Machine-learning estimates, not calculations

ML-estimated r²SCAN+rVV10 predicts that a Mo (100)/WB (112) stack has a work of separation of 5.5 J/m².
ML-estimated r²SCAN+rVV10 predicts that an YPo (100)/Ni₃C (101̄4) stack has a work of separation of 2.5 J/m².
ML-estimated r²SCAN+rVV10 gives Pm-3m Ti3AlN(100) on Pnnm RuP2(101) (remark: this method failed a lab check: work of separation) a work of separation of 3.7 J/m².
ML-estimated r²SCAN+rVV10 predicts that a NaErS₂ (101̄4)/MoSe₂ (0001) stack has a work of separation of 0.3 J/m².
ML-estimated r²SCAN+rVV10 predicts that P42/mnm RuO2(110) on Pmmn Ag3Sn(001) has a work of separation of 1.5 J/m².
ML-estimated r²SCAN+rVV10 gives Immm V3B4(001) on P63/mmc YCuO2(11-20) (remark: this method failed a lab check: work of separation) a work of separation of 2.4 J/m².
ML-estimated r²SCAN+rVV10 predicts that a NiAl (110) coating on BiOCl (001) (matlockite structure) (remark: this method failed a lab check: a work of adhesion's change between two substrates) has a work of separation of 0.3 J/m².
ML-estimated r²SCAN+rVV10 predicts that C2/c LaNbO4(110) on P-3m1 SrMg2N2(10-11) has a work of separation of 1.1 J/m².
ML-estimated r²SCAN+rVV10 gives a Ti₂C (111)/La₂O₂S (0001) stack (remark: this method failed a lab check: work of separation) a work of separation of 2.2 J/m².
ML-estimated r²SCAN+rVV10 gives a TiGe₂ (010)/ScNiBi (110) stack (remark: this method failed a lab check: work of separation) a work of separation of 2 J/m².
ML-estimated r²SCAN+rVV10 gives a TiAlN₂ (001) [rock salt (100)]/Mo₃Al₂C (100) stack a work of separation of 3.6 J/m².
ML-estimated r²SCAN+rVV10 predicts that a NbSe₃ (001)/NbGe₂ (101̄0) stack has a work of separation of 1.6 J/m².
ML-estimated r²SCAN+rVV10 predicts that a Ni (111)/PdCoO₂ (011̄2) stack has a work of separation of 2.7 J/m².
ML-estimated r²SCAN+rVV10 predicts that a Bi₂SiO₅ (110)/AlP (110) stack has a work of separation of 1.9 J/m².
ML-estimated r²SCAN+rVV10 predicts that a TbHg (110)/SrSn (010) stack has a work of separation of 1.1 J/m².
ML-estimated r²SCAN+rVV10 predicts that a Zn (0001) coating on Al-terminated Ti₃AlC₂ (0001) (312 MAX structure) (remark: this method has passed no lab check, and failed one on pairs that react) has a work of separation of 1.8 J/m².
ML-estimated r²SCAN+rVV10 gives a BaSiF₆ (112̄0)/InN (0001)B stack a work of separation of 0.7 J/m².
ML-estimated r²SCAN+rVV10 predicts that a TiAl (101) coating on C (0001) (graphite structure) (remark: this method failed its lab check) has a work of separation of 0.5 J/m².
ML-estimated r²SCAN+rVV10 predicts that Pm-3m HoTl(100) on Fm-3m ZrO2(111) (remark: this method failed a lab check: work of separation) has a work of separation of 1.9 J/m².
ML-estimated r²SCAN+rVV10 gives a Cs₂P₃ (001)/InSe (0001) [P6̄m2] stack a work of separation of 0.2 J/m².
ML-estimated r²SCAN+rVV10 gives P63/mmc Ru(0001) on I-42m Cu2ZnGeSe4(001) (remark: this method failed a lab check: work of separation) a work of separation of 1.9 J/m².
ML-estimated r²SCAN+rVV10 gives a SrMg (110)/MoSe₂ (0001) stack (remark: this method failed a lab check: work of separation) a work of separation of 0.9 J/m².
ML-estimated r²SCAN+rVV10 predicts that a Nb (110)/orthorhombic CsPbBr₃ (010) stack (remark: this method failed a lab check: work of separation) has a work of separation of 1.6 J/m².
ML-estimated r²SCAN+rVV10 predicts that a hexagonal NbN (101̄0)/Ag₂F (101̄0) stack has a work of separation of 1.5 J/m².
ML-estimated r²SCAN+rVV10 predicts that a Mo₂N (001)/BiOBr (001) stack (remark: this method failed a lab check: work of separation) has a work of separation of 0.8 J/m².
ML-estimated r²SCAN+rVV10 gives a HfC (100)/TlBiTe₂ (0001) stack (remark: this method failed a lab check: work of separation) a work of separation of 0.5 J/m².
ML-estimated r²SCAN+rVV10 gives a Bi₄Se₃ (0001)/FeAl₆ (001) stack a work of separation of 1.1 J/m².
ML-estimated r²SCAN+rVV10 predicts that a trigonal SiO₂ (101̄0)/NiF₂ (110) stack has a work of separation of 2 J/m².
ML-estimated r²SCAN+rVV10 gives RuAl(110) on LaGaO3(100) (orthorhombic perovskite structure) (remark: this method failed a lab check: a work of adhesion's change between two substrates) a work of separation of 2.3 J/m².
ML-estimated r²SCAN+rVV10 predicts that a CaMgC₂O₆ (101̄1)/GaPO₄ (101̄0) stack has a work of separation of 1.2 J/m².
ML-estimated r²SCAN+rVV10 gives a SrPd₅ (0001)/SrPd₂ (111) stack a work of separation of 2.8 J/m².
ML-estimated r²SCAN+rVV10 gives a TiSi (001)/Y₃TaO₇ (110) stack (remark: this method failed a lab check: work of separation) a work of separation of 2.1 J/m².